# Predictions of a model fitted to DFT for materials that may not exist

ML-r²SCAN with HSE06 band edges run on silicon(111) with a pentatungsten trisilicide overlayer, with segregated N (remark: this method failed a lab check) finished: n-type SBH = 0.5 eV
ML-r²SCAN with HSE06 band edges run on AlGaN₂(0001) with a diyttrium carbide overlayer (remark: this method failed a lab check) finished: n-type SBH = 1.0 eV
ML-r²SCAN with HSE06 band edges run on aluminum nitride (0001) with an antimony overlayer (remark: this method failed a lab check) finished: n-type SBH = 1.9 eV
ML-r²SCAN with HSE06 band edges run on Lu3Si5 on α-Ga2O3(0001) (remark: this method failed a lab check) finished: n-type SBH = 0.0 eV
ML-r²SCAN with HSE06 band edges run on zinc oxide (0001) with a LaPb₃ overlayer (remark: this method failed a lab check) finished: n-type SBH = -0.5 eV
ML-r²SCAN with HSE06 band edges run on zinc oxide (0001̄) with an AuSn overlayer (remark: this method failed a lab check) finished: n-type SBH = 0.2 eV
ML-r²SCAN with HSE06 band edges run on InGaAs₂(001) with a LaPt₂ overlayer (remark: this method failed a lab check) finished: n-type SBH = -0.3 eV
ML-r²SCAN with HSE06 band edges run on IrTe2 on Ge(001) (remark: this method failed a lab check) finished: n-type SBH = 0.6 eV
ML-r²SCAN with HSE06 band edges run on silicon(001) with an Er₅Si₃ overlayer, with segregated Er (remark: this method failed a lab check; 4f levels left out) finished: n-type SBH = 0.2 eV
ML-r²SCAN with HSE06 band edges run on W5Si3 on β-Ga2O3(100) (remark: this method failed a lab check) finished: n-type SBH = 0.5 eV
ML-r²SCAN with HSE06 band edges run on AlGaSb₂(110) with a rhenium overlayer (remark: this method failed a lab check) finished: n-type SBH = 0.3 eV
ML-r²SCAN with HSE06 band edges run on aluminum nitride (0001) with a gadolinium monosilicide overlayer (remark: this method failed a lab check; 4f levels left out) finished: n-type SBH = 1.9 eV